Crystal; Space group; Functional; Remark; Result
Mo3Sn on top of a-SiO2; -; ML-DFT (r2SCAN); a learned potential made the glass; work of separation with slabs frozen at the interface geometry 0.3 J m-2
Y3Bi12IrO24; R-3; ML-hybrid DFT (HSE06); -; predicted energy gap 2.5 eV
CaAl2/ZnO (0001) metal-semiconductor junction; -; ML-r2SCAN with HSE06 band edges; this method failed a lab check; n-type barrier height -0.5 eV
monoclinic Be4Ca3Sn2Sr2Zr3; C2/m, no. 12; ML-DFT (r2SCAN); -; K_0 41 GPa
scheelite-type thorium germanate; -; ML-DFT (r2SCAN); -; ε_∞ (r2SCAN) 4.2
Ni2InS3; Pc; ML-DFT (r2SCAN); -; formation energy from the elements -0.5 eV per atom
tetragonal TaAs (001) on a tetragonal La2O2Te (103) substrate; -; ML-r2SCAN+rVV10 with HSE06 band edges; this method failed a lab check; n-type barrier height 0.8 eV
PbZrO3/LaScO3 heterojunction, pseudomorphic on LaYO3(001); -; an ML model of a dielectric-dependent hybrid+SOC; this method failed a lab check; valence band offset E_v(PbZrO3) − E_v(LaScO3) 0.7 eV
(01-12) trigonal C2Sm2Ta surface; P-3m1, no. 164; ML-r2SCAN+D4; -; work function Φ 2.9 eV
K0.5Na0.5SbO3/CaHfO3 heterojunction, pseudomorphic on LaAlO3(001); -; an ML model of a dielectric-dependent hybrid+SOC; this method failed a lab check; valence band offset E_v(K0.5Na0.5SbO3) − E_v(CaHfO3) -0.6 eV
orthorhombic Mo2Ta3Tc5; Cmmm, no. 65; ML-DFT (r2SCAN); -; shear elastic modulus 132 GPa
KNiAsF6; P-1; ML-hybrid DFT (HSE06); -; predicted energy gap 5.7 eV